- amorphous Zr71Si15Hf14 oxide: ML-r2SCAN meta-GGA (remark: a learned potential made the glass) static dielectric constant 20
- melt-quenched amorphous La0.46Zr0.38Ge0.16O1.4N0.25: ML-r2SCAN meta-GGA (remark: a learned potential made the glass) static dielectric constant 23